crystal  space group  functional  remark  top zone-centre optical mode [cm^-1]
Al₂BeF₆  #15  ML-r2SCAN+U  without LO-TO splitting  896
ScCuSrTe₂S  #2  ML-r2SCAN+rVV10  without LO-TO splitting  297
AlMnLa₃Se₇  #173  ML-r2SCAN  without LO-TO splitting  380
NaSbO₃ (sodium metaantimonate)  #167  ML-r2SCAN  without LO-TO splitting  803
Ir₃Ba₄O₁₀  #64  ML-r2SCAN+U  without LO-TO splitting  716
Hf2Se5  Pmm2  ML-r2SCAN+rVV10  without LO-TO splitting  254
SrCaTaAg3O6  C2/m  ML-r2SCAN  without LO-TO splitting  721
LiNbWO6  R3  ML-r2SCAN  without LO-TO splitting  967